Surrogate-model predictions

ML-predicted HSE06 run on wurtzite ZnO, Sc replacing a Zn atom next to a Zn interstitial finished: binding energy, neutral complex from neutral partners = -0.26 eV
ML-HSE06 run on α-Al2O3, Cd on the Al sublattice immediately neighbouring interstitial Cu finished: binding energy (positive if they attract) (between neutral defects) = 7.38 eV
ML-predicted HSE06 run on 4H-silicon carbide, vanadium substituting for carbon paired with magnesium substituting for silicon finished: binding energy (positive if they attract) (Fermi level at mid-gap) = 1.84 eV
surrogate HSE06 run on monoclinic HfO2 (P21/c), Ba atom occupying a Hf site next to Cu in place of one Hf atom (remark: shallow levels aren't counted) finished: thermodynamic charge transition level (-1/-2) from the valence band = 1.89 eV
ML-estimated HSE06 run on diamond cubic Si (Fd-3m), Al_Si-Mn_i pair finished: binding energy for Al_Si(-1) + Mn_i(+1) → Al_Si–Mn_i(0) = 0.73 eV
estimated r2SCAN run on Cu2O (Pn-3m), Cr atom at an interstitial site [+3], cuprite finished: migration energy = 0.65 eV
ML-predicted HSE06 run on hafnon (HfSiO4), N replacing an O atom beside Ga replacing a Si atom finished: binding energy (positive if they attract) (Fermi level at mid-gap) = -0.64 eV
ML-estimated HSE06 run on C (Fd-3m), magnesium replacing a carbon atom next to titanium replacing a carbon atom finished: energy gain upon Mg_C(-2) + Ti_C(0) → Mg_C–Ti_C(-2) = 0.74 eV
ML-estimated r2SCAN run on germanium, mobile interstitial Co [0] finished: diffusion barrier = 0.15 eV
estimated HSE06 run on HfZrO4 (Pc), Cd on Zr's site next to F on O's site, an ordered alloy finished: pair binding energy at total charge -3 = 0.84 eV
ML-HSE06 run on quartz (SiO2) (P3221), As-on-O substitution adjacent to Nb occupying one Si site finished: binding energy (positive if they attract) (As_O(+1) + Nb_Si(+1) → As_O–Nb_Si(+2)) = 0.32 eV
surrogate HSE06 run on Si2N2O (Cmc21), Sc_Si-V_Si pair (remark: shallow levels aren't counted) finished: location of ε(+1/0) above the valence band edge = 1.02 eV
ML-HSE06 run on monoclinic ZrO2 (P21/c), one Ga atom in place of a host O atom with Ti occupying one Zr site as its nearest neighbour (remark: shallow levels aren't counted) finished: transition level above valence band (+5/+3) = 2 eV
ML-predicted HSE06 run on α-SnO (P4/nmm), C on O's site next to Cl on O's site finished: binding energy (positive if they attract) (C_O(0) + Cl_O(+1) → C_O–Cl_O(+1)) = 0.31 eV
ML-HSE06 run on β-Si3N4, lithium substituting for silicon beside gallium on the silicon site (remark: shallow levels aren't counted) finished: E(0/-1) − E_VBM = 0.91 eV
ML-predicted HSE06 run on Y2O3, Cd(Y) diffusing via V(Y) in the -4 charge state, bixbyite finished: activation energy for migration = 2.38 eV
estimated HSE06 run on cubic In2O3, nearest-neighbour configuration of a single Li atom replacing In and Al occupying one In site (remark: shallow levels aren't counted) finished: ε(-1/-2) referenced to the valence band edge = 1.48 eV
ML-HSE06 hybrid DFT run on GaN, pair made of a vanadium interstitial and a Ga interstitial finished: binding energy of the complex for (Ga(i)–vanadium(i))•• formed from Ga(i)• + vanadium(i)• (energy released on pairing) = 0.85 eV
ML-predicted HSE06 run on tetragonal SrTiO3, Be atom occupying a Sr site paired with a Sn_Sr substitution finished: stabilization energy of the pair in Be_Sr(0) + Sn_Sr(0) → Be_Sr–Sn_Sr(0) = 0.26 eV
ML-estimated HSE06 run on zinc-blende InP, Sr_In-Te_P pair finished: binding energy, neutral complex from neutral partners = 1.77 eV
estimated HSE06 run on bulk hexagonal BN, first-neighbour pair formed by Cl at a site normally held by N and Ga substituting for B finished: binding energy at E_F = the valence band's top = 0.84 eV
ML-HSE06 run on rutile SnO2, V_Sn defect and substitutional Hf on the Sn site side by side finished: complex binding energy with E_F at the valence band's top = 1.83 eV
ML-predicted HSE06 run on 2H-WSe2 (P63/mmc), Li in place of one W atom next to a vacant Se site finished: binding energy for Li_W(-1) + v_Se(0) → Li_W–v_Se(-1) = 1.49 eV
ML-r2SCAN run on bulk 2H-WS2, Si atom at an interstitial site carrying total charge +2 finished: long-range migration barrier = 1.26 eV
estimated r2SCAN run on GeO2, 0 state of the interstitial C atom, α-quartz finished: migration barrier = 2.2 eV
ML-HSE06 run on rhombohedral LaAlO3 (R-3c), Cu on La's site next to Na on La's site finished: binding energy (positive if they attract) (Cu_La(+2) + Na_La(0) → Cu_La–Na_La(+2)) = 0.81 eV
surrogate HSE06 run on bulk 2H-MoS2, P on the S sublattice with interstitial Fe as its nearest neighbour finished: complex binding energy, P_S(-1) + Fe_i(+2) → P_S–Fe_i(+1) = 1.24 eV
ML-HSE06 run on ZrSiO4 (I41/amd), Al occupying one Si site immediately neighbouring the Mg_Si substitutional defect (remark: shallow levels aren't counted) finished: ε(+1/0) referenced to the valence band edge = 0.63 eV
ML-HSE06 run on wurtzite AlN, Lu_Al-H_i pair finished: fixed-charge binding energy for Lu_Al(0) + H_i(+1) → Lu_Al–H_i(+1) = 0.64 eV
ML-HSE06 run on wurtzite BeO (P63mc), nearest-neighbour configuration of substitutional F on the O site and Hf on the Be sublattice (remark: shallow levels aren't counted) finished: +3/+1 level, VBM-referenced = 5.16 eV
ML-r2SCAN run on rhombohedral YOF, mobile interstitial Sb in charge state +5 finished: kinetic barrier to long-range diffusion = 3.12 eV
estimated r2SCAN run on MgO (Fm-3m), Cu_Mg–V_Mg pair, q = -1, rock-salt finished: migration barrier = 2.2 eV